# Estimates from a network trained on simulations for known or invented materials

Cs₂ZrO(P₂O₇) (space group P2₁2₁2₁, orthorhombic); ML-r2SCAN meta-GGA; hole effective mass 24.8 m0
YScO₃/AgNbO₃ interface on a (001) CaZr₀.₇₅Ti₀.₂₅O₃ substrate; an ML model of a dielectric-dependent hybrid + spin-orbit coupling (remark: this method failed a lab check); valence-band offset (YScO₃ minus AgNbO₃) -0.92 eV